Approximate values: calculated results with some random noise added.

Checked the approximate HSE06 donor ionization energy (+/0) for the Cl–Cl complex (ClO–ClO) in Cu$_{2}$O (Pn-3m) and got 1.76 eV.
Result for the Al–Sc complex (AlSi–ScSi) in 4H-SiC, approximate HSE06 level, (−/2−) charge transition level below the CBM: 2.3 eV.
With the approximate HSE06 functional, the (2+/+) charge transition level below the CBM for Sr on Hf's site next to Ta on Hf's site in HfZrO4 (Pc, an ordered alloy) (remark: the host may rearrange around Sr_Hf–Ta_Hf(+2); the host may rearrange around Sr_Hf–Ta_Hf(+1)) works out to about 5.06 eV.
We consider F on O's site next to N on O's site in anatase TiO2 (I41/amd) (remark: F_O–N_O(+8) may not be converged; F_O–N_O(+6) has rearranged away from the named sites; F_O–N_O(+6) may not be converged), for which the approximate HSE06 (8+/6+) charge transition level below the CBM is about 2.69 eV.
What does approximate HSE06 give for the donor ionization energy (+/0) of As on B's site next to As on B's site in cubic BAs (F-43m)? about 0.89 eV.
Using approximate HSE06, we find that the (−/2−) charge transition level below the CBM for interstitial O (O$_{\mathrm{i}}$) in low quartz (SiO$_{2}$) is 3.17 eV.
The table lists the approximate HSE06 (4+/0) charge transition level below the CBM for a N substitutional on O (NO) in rutile SnO$_{2}$ (P4$_{2}$/mnm) (remark: N_O(+4) may not be converged; the host may rearrange around N_O(+4)) as 2.30 eV.
For a system consisting of the Ge–Fe complex (Ge$_{\mathrm{Si}}$–Fe$_{\mathrm{i}}$) in Si, the approximate HSE06 donor ionization energy (+/0) is about 0.88 eV.
The approximate HSE06 data give the (2+/0) charge transition level below the CBM for the Ga–Mg complex (GaTi–MgTi) in rutile TiO$_{2}$ (remark: sensitive to the host's soft mode; the host may rearrange around Ga_Ti–Mg_Ti(+2); Ga_Ti–Mg_Ti(0) may not be converged) as 3.82 eV.
For the Ca–F complex (CaAl–FO) in sapphire (Al$_{2}$O$_{3}$), the donor ionization energy (+/0) expected from approximate HSE06 is 7.83 eV.
In the case of Hf on In's site next to interstitial F in InGaZnO4 (P2/m, an ordered alloy) (remark: Hf_In–F_i(+2) can rearrange into a lower defect; the host may rearrange around Hf_In–F_i(+1); Hf_In–F_i can rearrange into a lower defect), the (2+/+) charge transition level below the CBM from approximate HSE06 is 2.84 eV.
In the case of Sc on Mg's site next to Ti on Mg's site in MgO (Fm-3m), the (3+/2+) charge transition level below the CBM from approximate HSE06 is about 3.55 eV.
For the F–O complex (F$_{\mathrm{O}}$–O$_{\mathrm{i}}$) in polar orthorhombic HfO$_{2}$ (Pca2$_{1}$) (remark: the host may rearrange around F_O–O_i(+2); the host may rearrange around F_O–O_i(+1)), the (2+/+) charge transition level below the CBM at the approximate HSE06 level of theory is 5.75 eV.
For the Cl–N complex (Cl$_{\mathrm{C}}$–N$_{\mathrm{i}}$) in 4H-SiC (remark: Cl_C–N_i(+2) is lower with its parts further apart), the (2+/0) charge transition level below the CBM at the approximate HSE06 level of theory is about 1.77 eV.
For the F–Lu complex (FO–LuHf) in m-HfO$_{2}$, approximate HSE06 gives the (0/−) charge transition level below the CBM as about 0.19 eV.
The donor ionization energy (+/0) obtained with approximate HSE06 for the Mo–F complex (Mo$_{\mathrm{In}}$–F$_{\mathrm{i}}$) in bixbyite In$_{2}$O$_{3}$ is 0.3 eV.
The value we adopt for the approximate HSE06 (0/−) charge transition level below the CBM of the N–Nb complex (NS–NbMo) in 2H-MoS$_{2}$ is about 0.84 eV.
